A fitted model's guesses for materials that may not exist (not calculations)

Within ML-r2SCAN meta-GGA, WIr3Pd12 (P4/mmm) is found to have a DOS at E_F with SOC of 1.12 per eV per atom.
Au2Ge2In (I4/mmm, tetragonal) was studied in ML-r2SCAN meta-GGA, where its DOS at E_F with SOC equals 0.338 per eV per atom.
Within ML-r2SCAN meta-GGA, Pt2CeSi2 (I4/mmm, tetragonal) is found to have a DOS at E_F with SOC of 0.73 per eV per atom.
Within ML-r2SCAN meta-GGA, TaPu3Na4S8 (R-3m, rhombohedral) is found to have a DOS at E_F with SOC of 0.477 per eV per atom.
Ba6OsAg2 (P21/c) was studied in ML-r2SCAN meta-GGA, where its DOS at E_F with SOC equals 0.74 per eV per atom.
Within ML-r2SCAN meta-GGA, La2Rh4Sn3Sb (P-4m2) is found to have a DOS at E_F with SOC of 0.515 per eV per atom.
PdIr4B4 (P-1, triclinic) was studied in ML-r2SCAN meta-GGA, where its DOS at E_F with SOC equals 0.313 per eV per atom.
Within ML-r2SCAN meta-GGA, YHf6FeNi16O3 (P-3m1) is found to have a DOS at E_F with SOC of 0.527 per eV per atom.